compound; space group; theory; transverse sound speed [km/s]
CaLa2HfAs4; P2/m, monoclinic; ML-r2SCAN+rVV10; 2.74
Zr6AlIn2C3; Cm; ML-r²SCAN; 3.67
La5Ga10Co6Ir4; Pm, monoclinic; ML-r²SCAN; 2.15
CuPd5; P-62m, hexagonal; ML-r²SCAN; 2.07
GaFeCu4Zn2; P4/mmm, tetragonal; ML-r²SCAN; 2.22
Ca2In3Bi3O11; R3m, rhombohedral; ML-r²SCAN; 2.04
Hf4ZrPd; Pmm2, orthorhombic; ML-r²SCAN; 2.03
La2NiAl7; P4mm, tetragonal; ML-r²SCAN; 3.53
LaWNiP2; I-4m2, tetragonal; ML-r²SCAN; 2.44
ordered SrTi0.5Zr0.5O3; Fm-3m, cubic; ML-r²SCAN; 4.53
La2PtSi3; Fmmm; ML-r²SCAN; 3.02
Ca4Ti2Al3; C2/m, monoclinic; ML-r²SCAN; 3.32